* ordered InAs$_{0.5}$P$_{0.5}$ (space group R3m), vacant P site: ML-HSE06 (remark: further charges may be stable) (+/0) defect level above the top of the valence band 0.7 eV